This document contains no calculations or measurements, only machine-learned estimates of what each named method would give. Some random noise has been added.

We report the ML-HSE06 sequential binding energy (energy with which the preformed neutral cluster holds one further neutral interstitial) for the complex formed when a single Pd interstitial joins the vacancy-dopant cluster PV in germanium as about 3.39 eV.
With ML-HSE06, the defect binding energy (pair and separate parts all uncharged, positive means bound) for the first-neighbour pair formed by the Na interstitial and Sb on a host lattice site in silicon is about -0.08 eV.
Result for the vanadium interstitial at the junction of RhGe (MnP type) and Si(001) (remark: an idealized interface), ML-r2SCAN level, solute segregation energy (energy with the dopant at its preferred interface site less that with it in the semiconductor): -1.7 eV.
The defect binding energy (pair and separate parts all uncharged, positive means bound) obtained with ML-HSE06 for the nearest-neighbour pair of an interstitial Pd atom and Co on a host lattice site in silicon is about 1.31 eV.
The ML-HSE06 data give the defect-pair binding energy for the Nb interstitial taken up by an empty La lattice site in La2O3 (remark: all defects neutral) as 8.88 eV.
The neutral complex binding energy for the Na_i defect and one Na atom in place of a host Ga atom side by side in wurtzite GaN, according to ML-HSE06, is 4.3 eV.
Property: binding energy of the added interstitial; system: a single Li interstitial trapped by a single NV defect in Ge (remark: all defects neutral); ML-HSE06 value: 2.43 eV.
The ML-HSE06 value of the trapping energy (energy released when the neutral cluster binds one more neutral interstitial) for the Mo interstitial added to a vacant site bordered by four S in substitutional positions in silicon is about 0.50 eV.
As for the F_i defect at the Si(001) face beneath a layer of amorphous Zr0.9Y0.1O1.95 (remark: an idealized interface; a learned potential made the glass), the interfacial segregation energy with ML-r2SCAN comes out at -3.02 eV.
For one Hf atom adsorbed on the sheet directly beside Bi at a site normally held by Te in monolayer MoTe2, the ML-HSE06 pair binding energy (neutral charge states, negative if unbound) is 1.2 eV.
With ML-r2SCAN, the interface segregation energy for As at a site normally held by Si at the SiGe(001) face beneath a layer of Yb3Si5 (remark: an idealized interface) is -1.6 eV.
